Calculated results with some random noise added

formula	symmetry	case	theory	remark	result
GaN	-	complex of a Fe atom occupying a Ga lattice site and the N self-interstitial	approximate HSE06 hybrid DFT	-	trap level Et − Ev (+1/+2) 0.23 eV
4H-SiC	P6₃mc	complex of C on the Si site and a vanadium atom occupying a Si lattice site	approximate HSE06 hybrid DFT	-	acceptor ionization energy (-1/0) 2.07 eV
polar orthorhombic HfO₂	Pca2₁	complex of a C atom occupying an O lattice site and an Y atom occupying a Hf lattice site	approximate HSE06 hybrid DFT	the host may rearrange around C_O–Y_Hf(+5); C_O–Y_Hf(+5) may not be converged; the host may rearrange around C_O–Y_Hf(+3)	trap level Et − Ev (+3/+5) 3.03 eV
sapphire (Al₂O₃)	-	complex of a Ca atom occupying an Al lattice site and a Ti atom occupying an Al lattice site	approximate HSE06 hybrid DFT	-	trap level Et − Ev (+1/+2) 0.55 eV
β-Si₃N₄	-	complex of a Hf atom occupying a Si lattice site and a N vacancy	approximate HSE06 hybrid DFT	-	trap level Et − Ev (0/+1) 2.11 eV
bixbyite In₂O₃	-	complex of a N atom occupying an O lattice site and a Zr atom occupying an In lattice site	approximate HSE06 hybrid DFT	N_O–Zr_In(+3) has rearranged away from the named sites	trap level Et − Ev (+2/+3) 1.28 eV
cubic CaF₂	-	complex of a Na atom occupying a Ca lattice site and an O atom occupying a F lattice site	approximate HSE06 hybrid DFT	the host may rearrange around Na_Ca–O_F(0)	acceptor ionization energy (-1/0) 2.64 eV
cubic Sc₂O₃	Ia3̄	complex of a Mg atom occupying a Sc lattice site and a Sc vacancy	approximate HSE06 hybrid DFT	Mg_Sc–v_Sc(+2) can rearrange into a lower defect; the host may rearrange around Mg_Sc–v_Sc(+2); Mg_Sc–v_Sc(+1) can rearrange into a lower defect; the host may rearrange around Mg_Sc–v_Sc(+1)	trap level Et − Ev (+1/+2) 0.08 eV
wurtzite AlN	P63mc	C on N's site next to interstitial H	approximate HSE06 hybrid DFT	-	trap level Et − Ev (-2/0) 4.81 eV
Si	-	complex of a substitutional Au dopant and a substitutional Bi dopant	approximate HSE06 hybrid DFT	-	acceptor ionization energy (-1/0) 0.52 eV
hexagonal BN	-	complex of B on the N site and H at an interstitial site	approximate HSE06 hybrid DFT	-	acceptor ionization energy (-1/0) 2.18 eV
m-ZrO₂	-	complex of a Ca atom occupying a Zr lattice site and a Cl atom occupying an O lattice site	approximate HSE06 hybrid DFT	the host may rearrange around Ca_Zr–Cl_O(+3); Ca_Zr–Cl_O(+3) may not be converged; the host may rearrange around Ca_Zr–Cl_O(+2); a lower state of Ca_Zr–Cl_O(+2) may be missing	trap level Et − Ev (+2/+3) 0.16 eV
ZnO	-	complex of an Ag atom occupying a Zn lattice site and an O vacancy	approximate HSE06 hybrid DFT	-	trap level Et − Ev (-1/+1) 1.47 eV
GaP	-	complex of a Mg atom occupying a Ga lattice site and a Ga vacancy	approximate HSE06 hybrid DFT	Mg_Ga–v_Ga can rearrange into a lower defect	trap level Et − Ev (-4/-3) 1.96 eV
CuAu-I ordered In₀.₅Ga₀.₅As	P4̄m2	complex of a Zn atom occupying a Ga lattice site and an In vacancy, ordered alloy structure	approximate HSE06 hybrid DFT	Zn_Ga–v_In(0) can rearrange into a lower defect; the host may rearrange around Zn_Ga–v_In(0); the host may rearrange around Zn_Ga–v_In(-2); at or just beyond a band edge in HSE06	trap level Et − Ev (-2/0) 0.55 eV
diamond (C)	-	complex of a substitutional Al dopant and a substitutional Al dopant	approximate HSE06 hybrid DFT	-	trap level Et − Ev (0/+1) 0.37 eV
beta-Ga₂O₃	C2/m	complex of a C atom occupying an O lattice site and a C atom occupying an O lattice site	approximate HSE06 hybrid DFT	C_O–C_O(+6) may not be converged; C_O–C_O(+4) may not be converged; the host may rearrange around C_O–C_O(+4); the host may rearrange around C_O–C_O(+6)	trap level Et − Ev (+4/+6) 0.56 eV
rhombohedral LaAlO3	R-3c	Ca on La's site next to Si on Al's site	approximate HSE06 hybrid DFT	-	trap level Et − Ev (0/+1) -0.41 eV
tetragonal rutile SnO₂	-	complex of an Al atom occupying a Sn lattice site and an O vacancy	approximate HSE06 hybrid DFT	-	trap level Et − Ev (+1/+2) 0.31 eV
2H-MoS2	P63/mmc	Ti on Mo's site	approximate HSE06 hybrid DFT	-	trap level Et − Ev (-2/-1) 0.76 eV
HfZrO4	Pc	O vacancy, an ordered alloy	approximate HSE06 hybrid DFT	-	trap level Et − Ev (0/+1) 4.26 eV
MgO	-	F atom occupying an O lattice site	approximate HSE06 hybrid DFT	at or just beyond a band edge in HSE06	trap level Et − Ev (-1/+1) 7.34 eV
α-quartz SiO₂	P3₂21	complex of a C atom occupying an O lattice site and F at an interstitial site	approximate HSE06 hybrid DFT	C_O–F_i can rearrange into a lower defect	trap level Et − Ev (0/+1) 2.3 eV
InGaZnO₄	P2/m	W atom occupying an In lattice site, ordered alloy structure	approximate HSE06 hybrid DFT	-	trap level Et − Ev (+1/+2) 2.13 eV